Machine-learning estimates, not calculations

Crystal  Functional  Remark  Result
P63/mmc Na3Sb(0001) on P212121 BeO2H2(011)  ML-estimated r²SCAN+rVV10  -  interface separation energy 0.6 J/m2
Fm-3m YH2(111) on Pnnm Pd2B(010)  ML-estimated r²SCAN+rVV10  -  interface separation energy 2.3 J/m2
NaTmS₂ (101̄4) (R3̄m) on a LaSF (001) (P4/nmm) substrate  ML-estimated r²SCAN+rVV10  -  interface separation energy 1.1 J/m2
Pd (111)/Nb₂C (011̄1) (anti-CdI2 structure)  ML-estimated r²SCAN+rVV10  this method has passed no lab check, and failed one on pairs that react  work of interfacial separation per unit area 4.3 J/m2
TmAu (110) (Pm3̄m) on a TiAl₃ (001) (I4/mmm) substrate  ML-estimated r²SCAN+rVV10  -  interface separation energy 2.6 J/m2
CaS (100) (Fm3̄m) on a BaB₂Se₆ (001) (Cmce) substrate  ML-estimated r²SCAN+rVV10  -  interface separation energy 0.3 J/m2
TaRu (101) (P4/mmm) on a FePt (001) (P4/mmm) substrate  ML-estimated r²SCAN+rVV10  -  interface separation energy 5.1 J/m2
Imma BaAg2(011) on Pnnm FeP2(001)  ML-estimated r²SCAN+rVV10  this method failed a lab check: work of separation  interface separation energy 1.6 J/m2
P6/mmm ScB2(11-20) on Pnma SrZnO2(001)  ML-estimated r²SCAN+rVV10  this method failed a lab check: work of separation  interface separation energy 2 J/m2
Na (100) (Im3̄m) on a Ni₃Si (111) (Pm3̄m) substrate  ML-estimated r²SCAN+rVV10  -  interface separation energy 1.4 J/m2
Li (100) (Im3̄m) on a PrHg (100) (Pm3̄m) substrate  ML-estimated r²SCAN+rVV10  -  interface separation energy 1.5 J/m2
Fe₂O₃ (101̄1) (R3̄c) on a BaTiF₆ (011̄2) (R3̄m) substrate  ML-estimated r²SCAN+rVV10  -  interface separation energy 0.8 J/m2